Estimated by a model fitted to DFT

With ML-predicted r2SCAN+rVV10, we obtain for hexagonal Ti2AlC(0001) deposited on cubic CoSi(111) a W_sep of 5.01 J/m².
Calculations on hexagonal Co(10-11) deposited on cubic YMg(111) with ML-predicted r2SCAN+rVV10 yield a W_sep of 3.01 J/m².
Calculations on cubic Fe(100) deposited on cubic ZnTe(100) with ML-predicted r2SCAN+rVV10 (remark: this method failed a lab check: work of separation) yield a W_sep of 1.7 J/m².
With ML-predicted r2SCAN+rVV10, we obtain for hexagonal WC(11-20) deposited on trigonal CdAs2O6(10-12) (remark: this method failed a lab check: work of separation) a W_sep of 2.27 J/m².
Calculations on Fm-3m Co2MnSi(110) on I-42d CuInSe2(110) with ML-predicted r2SCAN+rVV10 (remark: this method failed a lab check: work of separation) yield a W_sep of 1.84 J/m².
Calculations on a Re(0001) coating on La2SiO5(100) with ML-predicted r2SCAN+rVV10 (remark: this method failed a lab check: a work of adhesion's change between two substrates) yield a W_sep of 1.3 J/m².
Calculations on Pm-3m FeRh(100) on Pnnm RuAs2(101) with ML-predicted r2SCAN+rVV10 (remark: this method failed a lab check: work of separation) yield a W_sep of 3.27 J/m².
Calculations on P63/mmc Hf(10-11) on Pnma MoGe2(001) with ML-predicted r2SCAN+rVV10 yield a W_sep of 4.25 J/m².
With ML-predicted r2SCAN+rVV10, we obtain for cubic Ti3InN(100) deposited on tetragonal WSi2(001) a W_sep of 3.46 J/m².
With ML-predicted r2SCAN+rVV10, we obtain for tetragonal Nb21S8(100) deposited on hexagonal Tl(10-10) a W_sep of 1.69 J/m².
Calculations on tetragonal CoPt(100) deposited on TaN(10-10) [P-6m2] with ML-predicted r2SCAN+rVV10 yield a W_sep of 2.8 J/m².
With ML-predicted r2SCAN+rVV10, we obtain for Im-3m Fe(111) on Cmcm YGe(010) a W_sep of 2.9 J/m².